Crystal & Space group & Functional & Electron effective mass m* [m_0] \\
\hline
Ca3O20Si8Sr & Cmce, No. 64 & ML-HSE06 with spin-orbit coupling where it matters, over all directions & 0.51 \\
CaF10Sr4 & I4/mmm, No. 139 & ML-r²SCAN & 0.57 \\
C7H6BYO3 & P21/c, No. 14 & ML-r2SCAN+rVV10 & 3.8 \\
Cu3STe3V & R3m, No. 160 & ML-r²SCAN & 2.15 \\
O8PuTlV2 & C2/m, No. 12 & ML-r²SCAN & 12.9 \\
copper(II) tantalate & Pnn2, No. 34 & ML-r²SCAN & 5.3 \\
Al4H6As14Ni & P-1 & ML-r2SCAN+rVV10 & 0.68 \\
Al7Ge2Mn6P9Te3 & Pna21, No. 33 & ML-r2SCAN+rVV10 & 1.49 \\